None of the values below was calculated or measured; each is a machine-learned estimate of what the named method would yield. Some random noise has been added.

For the relaxed adhesion energy (work per area to split the interface, minimized over which surface keeps the impurity) for Cr(110)/Ta2O5(111) (B-type pentoxide structure) with B at 0.12 monolayer coverage between film and substrate (remark: not checked against measurements), the surrogate r2SCAN value is 1.42 J/m².
Note on Ag(001) on W-ended WC(0001) (tungsten carbide structure) with 5.7e14 Cr atoms per square centimetre trapped beneath the film (remark: not checked against measurements): work of adhesion (energy per area to part the interface into relaxed surfaces, leaving the impurity where the energy is lower) with surrogate r2SCAN is 2.12 J/m².
Within surrogate r2SCAN, the relaxed work of adhesion for a layer of Ru(0001) on a substrate of MgGa2O4(001) (spinel structure) with 3.6e14 B atoms per square centimetre sandwiched between them (remark: not checked against measurements) comes to about 1.4 J/m2.
Next is the K(110)-on-TiAl-ended Ti3AlC(001) (antiperovskite structure) interface carrying an amount of B equivalent to 1.14 ML (remark: this method has passed no lab check, and failed one on pairs that react), where surrogate r2SCAN+rVV10 puts the interfacial work of separation (both surfaces relaxed, impurity retained by the one that binds it more strongly) at about 1.2 J/m².
Surrogate r2SCAN | an interface holding S at 3/4 monolayer coverage between Rh(111) and monoclinic tungsten trioxide-type WO3(010) (remark: not checked against measurements) | relaxed adhesion energy (work per area to split the interface, minimized over which surface keeps the impurity) | 0.2 J/m²
Question: For orthorhombic perovskite-type LaInO3(010) coated with Ag(111), with a sheet density of 4.9e14 N atoms per cm² at the boundary (remark: not checked against measurements), what is the work of separation (relaxed separated slabs minus the joined interface, per unit area, with the impurity on its preferred side) in surrogate r2SCAN? Answer: about 0.6 J/m2.
The entry for Cu(001) on Sr-ended cubic perovskite-type SrMoO3(001) with B at an areal density of 2.5 nm^-2 between them (remark: this method has passed no lab check, and failed one on pairs that react) records the surrogate r2SCAN+rVV10 relaxed separation work as 2.0 J/m².
The predicted relaxed work of separation (impurity left on the energetically preferred surface) for an overlayer of Ga(010) on Nb2O5(111) (B-type pentoxide structure) with F at 1.50 monolayer coverage at the buried interface (remark: not checked against measurements), using surrogate r2SCAN, is about 1.0 J/m2.
Surrogate r2SCAN+rVV10 predicts the film-substrate work of separation (including relaxation, with the impurity remaining on the surface where it is more stable) for a layer of Pb(111) on a substrate of rock salt-type MgO(110) with C at an areal density of 13.4 nm^-2 sandwiched between them (remark: this method failed a lab check: a work of adhesion's change between two substrates) to be about 1.1 J/m².
